Estimates, from a fitted model

Columns: ML-estimated fundamental band gap [eV]; ML-estimated total thermal conductivity [W/(m K)]; ML-estimated Debye θ [K]
TmGaS3 (Pnma): 2.78, 1.91, 270
PSrIO2: 4.32, 1.45, 230
In4Zn4Sb2Te13: 1.19, 0.82, 170
Fe0.75Pb0.25I2: 3.22, 0.76, 120
SrCu2WO6: 2.23, 2.02, 360
Fe(BrO3)2: 2.59, 2.83, 250
Ba0.05Mg0.95Nb2O6 (Pbcn): 4.10, 2.92, 520
Te2P1.99Re0.01O9: 3.75, 2.93, 380